Machine-learning estimates, not calculations

- baddeleyite-type HfO2, vanadium in an interstitial position next to N incorporated on the O sublattice: ML-HSE06 (remark: shallow levels aren't counted) transition level above valence band (+5/+4) 0.82 eV
- 4H-SiC, nearest-neighbor pair of P substituting for Si and Lu in place of one C atom: surrogate HSE06 reaction energy gain for Lu_C(0) + P_Si(+1) → Lu_C–P_Si(+1) 1.17 eV
- alpha-Al2O3 in R-3c, Si on Al's site next to interstitial Mn: ML-predicted HSE06 reaction energy gain for Si_Al(+1) + Mn_i(+3) → Si_Al–Mn_i(+4) -0.99 eV